A fitted model's guesses for materials that may not exist (not calculations):

| formula | symmetry | system | functional | remark | result |
|---|---|---|---|---|---|
| SrCoIrSi2 | I-4m2 | - | ML-r2SCAN | - | shear modulus of elasticity 75 GPa |
| CuSCN | P6₃mc | (101̄0) facet | ML-r²SCAN+rVV10 | - | E_vac − E_VBM 5.0 eV |
| amorphous Si–As–Se (3 at.% Si, 8 at.% As and 89 at.% Se) | - | - | ML-HSE06 | a learned potential made the glass | estimated band gap Eg excluding band-tail states 2.2 eV |
| Zn₂Au₂Sb | P4/mbm | - | ML-r2SCAN | - | plasma frequency 6.9 eV |